Estimates, from a fitted model

# ML-estimated high-frequency permittivity
CoBr 4.9
Gd2CdO4 4.2
Sr2Mg2Fe12O22 4.8
Pb1.83Mg0.17Nb1.83O6.39 5.7
CS 3.3
Pb0.39Sn0.61Se 28
Hf2O(AsO4)2 3.3
FeH3 7.4
AgSb3PbS6 11
Al0.85In0.15N 4.4
P21/c Br2O5 3.8
Ag2GeTe2S 11